Machine-learning estimates, not calculations

We ran surrogate hybrid DFT (HSE06) on the (In$_{Sc}$ + P$_{Sc}$) complex in cubic scandium oxide and found that its E$_{bind}$ for In$_{Sc}^{×}$ + P$_{Sc}^{×}$ ⇌ (In$_{Sc}$–P$_{Sc}$)$^{×}$ (energy released on pairing) is 0.22 eV.

We ran ML-predicted hybrid DFT (HSE06) on In on Ga's site next to a vacancy of Ga in wurtzite GaN (P63mc) and found that its E$_{bind}$ for neutral defects (energy released on pairing) is 0.11 eV.

We ran ML-hybrid DFT (HSE06) on interstitial Cd (Cd$_{i}$) diffusion in 3C-silicon carbide (F$\bar{4}$3m) (neutral) and found that its migration barrier is 1.58 eV.

We ran ML-predicted hybrid DFT (HSE06) on the (Zn$_{Al}$ + Va$_{Al}$) complex in zinc-blende aluminum arsenide (F$\bar{4}$3m) and found that its E$_{bind}$ for Zn$_{Al}$′ + Va$_{Al}^{•}$ + h⁺ ⇌ (Zn$_{Al}$–Va$_{Al}$)$^{•}$ (energy released on pairing) is 0.49 eV.

When the (Se$_{O}$ + W$_{Hf}$) complex in monoclinic hafnium oxide (P2$_{1}$/c) is calculated with estimated hybrid DFT (HSE06) (remark: shallow levels aren't counted), the charge-state transition level (2+/4+) referenced to the VBM is 1.24 eV.

We ran estimated hybrid DFT (HSE06) on the (Na$_{Cd}$ + Ni$_{Cd}$) complex in sphalerite-type cadmium telluride and found that its E$_{bind}$ for neutral defects (energy released on pairing) is 0.09 eV.

We ran ML-predicted DFT (r2SCAN) on interstitial Te (Te$_{i}$) diffusion in diamond-cubic carbon (Fd$\bar{3}$m) (+2 charge state) and found that its migration barrier is 5.28 eV.

We ran ML-predicted hybrid DFT (HSE06) on Hf on Al's site next to interstitial Na in alpha-Al2O3 (R-3c) and found that its E$_{bind}$ for Hf$_{Al}^{•}$ + Na$_{i}^{•}$ ⇌ (Hf$_{Al}$–Na$_{i}$)$^{••}$ (energy released on pairing) is -0.3 eV.